ML-r2SCAN meta-GGA gives orthorhombic Co2AgZn3 (Cmmm) a plasma frequency ωp of 5.2 eV.

ML-r2SCAN meta-GGA gives Al3In7B7MoIr15Rh7 (P4/mmm) a plasma frequency ωp of 2.9 eV.

ML-r2SCAN meta-GGA gives monoclinic Y2Mg21ZrIr17 (P21/m) a plasma frequency ωp of 2.9 eV.

ML-r2SCAN meta-GGA predicts that orthorhombic Hf3Zr13 (Amm2) has a plasma frequency ωp of 3.7 eV.

ML-r2SCAN meta-GGA gives cubic Ba2MnSn (Fm-3m) a plasma frequency ωp of 1.7 eV.

ML-r2SCAN+rVV10 predicts that monoclinic Ra3Ca2Sb4 (C2/m) has a plasma frequency ωp of 0.5 eV.

ML-r2SCAN meta-GGA predicts that tetragonal PdPt4Zn5 (P4/mmm) has a plasma frequency ωp of 6.9 eV.

ML-r2SCAN meta-GGA gives tetragonal V5WAl2 (P-4m2) a plasma frequency ωp of 2.7 eV.

ML-r2SCAN meta-GGA predicts that tetragonal Ti2VGa3 (P4/mmm) has a plasma frequency ωp of 3.7 eV.

ML-r2SCAN meta-GGA gives trigonal TiFeCo2 (P312) a plasma frequency ωp of 3.5 eV.

ML-r2SCAN meta-GGA predicts that Li2Sn7Ga3 (I4/mmm) has a ħω_p (r²SCAN) of 6.1 eV.

ML-r2SCAN meta-GGA gives Mn2AlC (P-3m1) a plasma frequency ωp of 3.1 eV.

ML-r2SCAN+rVV10 predicts that SmRh4Bi12 (Im-3) has a plasma frequency ωp of 2.6 eV.

ML-r2SCAN meta-GGA gives triclinic Rh5Sn2Ga (P1) a plasma frequency ωp of 2.1 eV.

ML-r2SCAN meta-GGA predicts that trigonal Hf7MnGaFe8Co (P3) has a plasma frequency ωp of 2.2 eV.

ML-r2SCAN meta-GGA gives Hf4In2S (C2/m) a plasma frequency ωp of 3.3 eV.